Estimates, from a fitted model

Columns: ML-estimated band gap energy [eV]; ML-estimated Debye temperature [K]; ML-estimated rigidity modulus [GPa]
yttrium mercury sulfide (YHgS₃) | 2.22, 210, 21.4
Cd₀.₂Ga₀.₉₂Sb₀.₈Te₀.₀₈ | 0.65, 240, 27.8
Ca₁.₇₆₄H₂.₅₂₉Cl₀.₀₈Br₀.₉₂ | 3.65, 380, 28.1
tin cadmium lithium sulfide (Sn₂CdLi₂S₆) | 2.69, 240, 17.4
Rb3FeO2 | 1.65, 190, 10.9
KFe₁.₉₆Al₀.₀₄BiO₅ | 1.86, 350, 41.7
Cu₂NiSnSe₃.₉₅Te₀.₀₅ | 1.03, 230, 22.1
potassium cadmium indium sulfide (KCd₄In₅S₁₂) | 2.32, 220, 18.8